AlCO₃ (Cmc2₁); ML-r2SCAN + spin-orbit coupling; conduction-band spin splitting: 0.0 meV
Cu₅P₃N (P6₃/mcm); ML-r²SCAN; Curie–Weiss temperature: 66 K
K₅IBr₄ (I4/mmm); ML-r2SCAN+rVV10 shifted to the HSE06 gap; estimated absorption onset relative to the band gap: 0.091 eV
Cu₂Cs₂GeS₄ (Fddd), at 300 K; ML-r2SCAN+rVV10; volumetric specific heat at constant volume: 1.49 MJ/(m³ K)
Ga₃Ca₂LiSrN₅ (P6₃mc); ML-r2SCAN+rVV10; density: 4.77 g/cm3
La-Al compound LaAl₅ (R-3); ML-r²SCAN; interband part of Im ε(ω) at a photon energy of 3 eV: 16.4
Sr₃In₂Bi₃As₂ (strontium indium bismuth arsenide) (Fmmm); ML-r2SCAN+rVV10; density: 6.62 g/cm3
Tl₂PS₅ (P-1); ML-r2SCAN + spin-orbit coupling; valence-band spin-splitting coefficient α: 0.0000 eV Å